crystal	symmetry	case	functional	remark	result
rhombohedral Rb2CdCoF6	R-3m	-	ML-HSE06	-	estimated bandgap energy 4.24 eV
CoInS	P213	-	ML-HSE06	-	high-frequency dielectric constant 20.5
monoclinic C2H4O2SeRu(011) surface	Pc	-	ML-r2SCAN+rVV10	-	specific surface energy 0.40 J m-2
monoclinic Pd4AuIn(001) surface	C2/m	-	ML-r²SCAN	-	workfunction 4.88 eV
monoclinic Cu3MnO4	C2/m	neutral oxygen vacancy defect, O-rich	ML-r2SCAN+U	-	energy of formation 2.76 eV
Zr6IrVO16	P-3m1	-	ML-r²SCAN	-	formation energy -3.17 eV/atom
orthorhombic MoAu5P4	Cmc2_1	-	ML-r²SCAN	-	plasma frequency 2.37 eV
amorphous aluminum-selenium-sulfur (10 at.% Al, 84 at.% Se and 6 at.% S)	-	-	ML-r²SCAN	a learned potential made the glass	total dielectric constant (electronic + ionic) 8.4